These calculated values have been blurred a little, so none is exact

c-Si, substitutional C adjacent to substitutional Sb
functional: approximate hybrid DFT (HSE06)
binding energy (positive if they attract) (between neutral defects): 0.3 eV

baddeleyite (ZrO$_2$), F substitutional on O adjacent to a Zr monovacancy
functional: approximate hybrid DFT (HSE06)
remark: F_O–v_Zr can rearrange into a lower defect; v_Zr can rearrange into a lower defect
binding energy (positive if they attract) (F_O(+1) + v_Zr(-4) → F_O–v_Zr(-3)): 1.52 eV

cubic Y$_2$O$_3$ in Ia-3, Al substitutional on Y adjacent to a N substitutional on O
functional: approximate hybrid DFT (HSE06)
binding energy (positive if they attract) (Al_Y(0) + N_O(+4) → Al_Y–N_O(+4)): 2.03 eV

monoclinic ordered Hf$_{0.5}$Zr$_{0.5}$O$_2$ in Pc, Sc substitutional on Hf adjacent to an O monovacancy, chemically ordered alloy
functional: approximate hybrid DFT (HSE06)
binding energy (positive if they attract) (Sc_Hf(-1) + v_O(0) → Sc_Hf–v_O(-1)): 0.35 eV

monoclinic HfO$_2$, La substitutional on Hf adjacent to the F interstitial
functional: approximate hybrid DFT (HSE06)
remark: the host may rearrange around La_Hf–F_i(0)
transition level below conduction band (0/-2): 3.83 eV

wurtzite GaN in P6$_3$mc, Mn substitutional on Ga adjacent to the F interstitial
functional: approximate hybrid DFT (HSE06)
remark: Mn_Ga–F_i can rearrange into a lower defect
transition level above valence band (0/-1): 0.73 eV

alpha-quartz SiO$_2$ in P3$_2$21, B substitutional on Si adjacent to a B substitutional on Si
functional: approximate hybrid DFT (HSE06)
binding energy (positive if they attract) (B_Si(-1) + B_Si(0) → B_Si–B_Si(-1)): 0.68 eV

α-Al$_2$O$_3$ in R-3c, La substitutional on Al adjacent to a Zr substitutional on Al
functional: approximate hybrid DFT (HSE06)
remark: some electrons of La_Al–Zr_Al(-2) may be the host's own
binding energy (positive if they attract) (La_Al(0) + Zr_Al(-1) + e⁻ → La_Al–Zr_Al(-2)): 1.1 eV

cuprite (Cu$_2$O), Cl substitutional on O
functional: approximate hybrid DFT (HSE06)
remark: the host may rearrange around Cl_O(-1)
transition level above valence band (+1/-1): 1.19 eV

zinc-blende SiC, N substitutional on C adjacent to an O substitutional on C
functional: approximate hybrid DFT (HSE06)
binding energy (positive if they attract) (N_C(+1) + O_C(+2) → N_C–O_C(+3)): -1.14 eV

wurtzite ZnO, Li substitutional on Zn adjacent to a Zn monovacancy
functional: approximate hybrid DFT (HSE06)
remark: Li_Zn probably holds its hole too weakly here
binding energy (positive if they attract) (Li_Zn(-1) + v_Zn(-1) → Li_Zn–v_Zn(-2)): -0.39 eV

zinc-blende GaP, Zn substitutional on Ga adjacent to a Ga monovacancy
functional: approximate hybrid DFT (HSE06)
remark: the host may rearrange around Zn_Ga–v_Ga(-2); Zn_Ga–v_Ga can rearrange into a lower defect; v_Ga can rearrange into a lower defect
binding energy (positive if they attract) (Zn_Ga(-1) + v_Ga(-1) → Zn_Ga–v_Ga(-2)): -0.32 eV

w-AlN, Ti substitutional on Al
functional: approximate hybrid DFT (HSE06)
transition level below conduction band (+1/0): 2.17 eV

BeO in P63mc, Au migration by the interstitial mechanism, wurtzite, charge -1
functional: approximate DFT (r2SCAN)
remark: In r2SCAN a form with the displaced host atom further from the guest, or the host further rearranged, lies up to 0.3 eV below the lowest compact form
migration barrier (within the (0 0 1) plane): 1.63 eV

orthorhombic YF$_3$, diffusion of interstitial Li, q = +1
functional: approximate DFT (r2SCAN)
migration barrier (along [0 1 0]): 1.36 eV

2H-MoS$_2$, O substitutional on S adjacent to a P substitutional on S
functional: approximate hybrid DFT (HSE06)
binding energy (positive if they attract) (between neutral defects): 0.14 eV